Estimates, from a fitted model

For each compound: ML-estimated Young's modulus [GPa]; ML-estimated formation energy [eV/atom]; ML-estimated melting temperature [kelvin]; ML-estimated highest phonon frequency [cm⁻¹]
Mo₀.₃₉V₀.₆₁ 167, -0.11, 2246, 311
NbSiW 348, -0.48, 2633, 448
hexagonal Ce₀.₀₄Pr₀.₉₆ (space group P6₃/mmc) 37.0, -0.06, 1147, 129
VH 205, -0.20, 1498, 1189
Cu₂Ga₀.₂₇Ge₀.₇₃Se₃ 63, -0.34, 1036, 285
Nb0.95Ta0.05Ge0.94 245, -0.49, 2015, 319
Cu₃Sb 98, -0.03, 1033, 205